| crystal | space group | method | shear modulus of elasticity [GPa] |
|---|---|---|---|
| orthorhombic Cs₂ZnSnS₄ | Fddd, orthorhombic | ML-r2SCAN+rVV10 | 8.2 |
| orthorhombic PbNd₄Sn₃ | Cmmm, orthorhombic | ML-DFT (r2SCAN) | 29.2 |
| rhombohedral ordered Na₀.₆Li₀.₄Ag₃S₂ | R3, rhombohedral | ML-r2SCAN+rVV10 | 14.9 |
| rhombohedral Li₃FeS₈ | R-3, rhombohedral | ML-DFT (r2SCAN) | 36.1 |
| monoclinic ordered Al₀.₅Ga₁.₅Cr₃O₁₂ | Cm, monoclinic | ML-DFT (r2SCAN) | 29.0 |
| trigonal LiHf₃Te₆ | P-31m, trigonal | ML-DFT-LDA | 24.8 |
| tetragonal Sr₃Mg₁₄Zn₂CoO₂₀ | P4/mnc, tetragonal | ML-r2SCAN+U | 101 |
| cubic Th₃CoCd₃ | Fd-3m, cubic | ML-DFT (r2SCAN) | 28.2 |